Throughout this document, values are a machine-learned model's estimates of what the named functional would produce, not calculations or measurements. Some random noise has been added.

For the Au(111)/rock salt-type NbN(001) stack with an amount of F equivalent to 0.62 ML between the layers (remark: not checked against measurements), the interfacial work of separation at the ML-predicted r2SCAN level of theory is 0.02 J/m2.
ML-predicted r2SCAN predicts the interfacial dopant segregation energy for the Ag interstitial at the junction of ZrSi2 and Ge(001) (remark: an idealized interface) to be about -1.7 eV.
For Al3Sc(111)/Sn-ended Zr2SnC(0001) (211 MAX structure) with 11.8 atoms of O per square nanometre between film and substrate (remark: not checked against measurements), ML-predicted r2SCAN gives the relaxed interfacial work of separation as about 0.7 J/m².
Our ML-predicted r2SCAN+rVV10 estimate of the relaxed work of separation (impurity left on the energetically preferred surface) for the Ir(001)/Al2O3(100) (β-gallia structure) interface with 0.44 ML of B (remark: this method failed a lab check: a work of adhesion's change between two substrates) is 1.0 J/m².
Turning to a defect pair in wurtzite AlN with substitutional Hf on the Al site next to the B interstitial (remark: all defects neutral), the ML-predicted HSE06 binding energy amounts to 0.8 eV.
With the ML-predicted HSE06 functional, the binding energy for SiGe, ordered as zinc blende (the real alloy is random) containing the Bi-on-Si substitution and Nb on the Ge sublattice as nearest neighbours (remark: all defects neutral) works out to 1.40 eV.
Estimated segregation energy (energy change on moving the dopant from inside the semiconductor to its most stable interface site) for the WGe2/Si(110) interface with an interstitial Sc atom (remark: an idealized interface) (ML-predicted r2SCAN): -3.15 eV.
ML-predicted r2SCAN+rVV10 puts the relaxed separation work for Au(111)/OsO2(110) (rutile structure) with F at 1 monolayer coverage between film and substrate (remark: this method has passed no lab check, and failed one on pairs that react) at 2.5 J/m².
For reference, the ML-predicted HSE06 binding energy (drop in energy from two distant neutral defects to one neutral pair) for the Br_Sb substitutional defect adjacent to the Ag_i defect in zinc-blende GaSb is 0.5 eV.
The ML-predicted HSE06 data give the binding energy (neutral pair relative to its separate neutral parts, positive if bound) for the nearest-neighbour pair of the Ag_Si substitutional defect and Mg substituting for Si in SiO2 as 0.6 eV.
